Within ML-HSE06, a Ca vacancy (V_Ca) in tetragonal CaMg4O5 (I-4m2) (remark: further charges may be stable) is found to have a transition level ε(0/-1) measured from the VBM of 1.0 eV.

A P vacancy (V_P) in orthorhombic K3Te3P4Br3 (Pnma) was studied in ML-DD-RSH-CAM (remark: further charges may be stable), where its transition level ε(0/-1) measured from the VBM equals 1.6 eV.